Machine-learning estimates

crystal, functional, remark, Schottky barrier to the conduction band [eV]
"LuS (100) [Fm-3m]/SiO2 (101) [P43212], lattice match 2", ML-r2SCAN+rVV10 with HSE06 band edges, this method failed a lab check, 2.4
YCu5 (10-10) [P6/mmm]/HfO2 (10-1) [P21/c], ML-r2SCAN+rVV10 with HSE06 band edges, this method failed a lab check, 1.2
Hf5Ge3 (0001) [P63/mcm]/RuSi (100) [P213], ML-r2SCAN+rVV10 with HSE06 band edges, this method failed a lab check, 0.4
Co (10-10) [P63/mmc]/GeSb2Te4 (0001) [R-3m], ML-r2SCAN+rVV10 with HSE06 band edges, this method failed a lab check, 0.0
Al (110) [Fm-3m]/AlAs (100) [F-43m], ML-r2SCAN+rVV10 with HSE06 band edges, this method failed a lab check, 1.1
Pt3Ge (101) [I4/mcm]/SiO2 (10-10) [P3221], ML-r2SCAN+rVV10 with HSE06 band edges, this method failed a lab check, 4.4
"TiN (100) [Fm-3m]/Ba2TiO4 (010) [P21/c], lattice match 3", ML-r2SCAN+rVV10 with HSE06 band edges, this method failed a lab check, 1.8
NdPt2 (100) [Fd-3m]/SrZrO3 (010) [Pnma], ML-r2SCAN+rVV10 with HSE06 band edges, this method failed a lab check; 4f levels left out, 1.3
Be (10-10) [P63/mmc]/SrZrN2 (10-14) [R-3m], ML-r2SCAN+rVV10 with HSE06 band edges, this method failed a lab check, -0.1
Ta2Se3 (10-1) [P21/m]/CuBSe2 (101) [I-42d], ML-r2SCAN+rVV10 with HSE06 band edges, this method failed a lab check, 1.9
HfC (100) [Fm-3m]/GaAs (110) [F-43m], ML-r2SCAN+rVV10 with HSE06 band edges, this method failed a lab check, 0.7
"Fm-3m Ag(111) on Fm-3m BaF2(110), fit 3", ML-r2SCAN+rVV10 with HSE06 band edges, this method failed a lab check, 3.8
P63/mmc PtSn(10-10) on P63/mmc BN(0001), ML-r2SCAN+rVV10 with HSE06 band edges, this method failed a lab check, 2.9
Pm-3m PrMg(100) on I-42m Ag2ZnSnS4(001), ML-r2SCAN+rVV10 with HSE06 band edges, this method failed a lab check; 4f levels left out, 0.4
P4/mmm TaRu(111) on R-3m BaNiF6(10-10), ML-r2SCAN+rVV10 with HSE06 band edges, this method failed a lab check, 0.5
Pnma NiSi(001) on R-3m Bi2Se3(0001), ML-r2SCAN+rVV10 with HSE06 band edges, this method failed a lab check, -0.9
Mo2C (111) [Pbcn]/ZnS (110) [F-43m], ML-r2SCAN+rVV10 with HSE06 band edges, this method failed a lab check, 1.3
Ta2Se3 (10-1) [P21/m]/InAs (100) [F-43m], ML-r2SCAN+rVV10 with HSE06 band edges, this method failed a lab check, 0.0
TaN (10-10) [P-62m]/CuGaS2 (103) [I-42d], ML-r2SCAN+rVV10 with HSE06 band edges, this method failed a lab check, 1.0
IrGe (001) [Pnma]/SiO2 (10-10) [P3221], ML-r2SCAN+rVV10 with HSE06 band edges, this method failed a lab check, 4.1
Fm-3m Ir(100) on P-4m2 InGaP2(100) [zincblende (110)], ML-r2SCAN+rVV10 with HSE06 band edges, this method failed a lab check, 0.7
Fe3Si (110) [Fm-3m]/Ca2SnO4 (010) [Pbam], ML-r2SCAN+rVV10 with HSE06 band edges, this method failed a lab check, 1.0
LaPt2 (100) [Fd-3m]/ZnRh2O4 (111) [Fd-3m], ML-r2SCAN+rVV10 with HSE06 band edges, this method failed a lab check, 0.8
Ca (100) [Fm-3m]/Ga3PO7 (11-20) [R3m], ML-r2SCAN+rVV10 with HSE06 band edges, this method failed a lab check, 0.5